{"compound": "GaAg₂Ba₂", "space_group": "C2/m", "method": "ML-r2SCAN", "plasma frequency [eV]": 2.27}
{"compound": "Ag₄Mg₂Ba₃", "space_group": "C2/m", "method": "ML-r2SCAN", "plasma frequency [eV]": 3.22}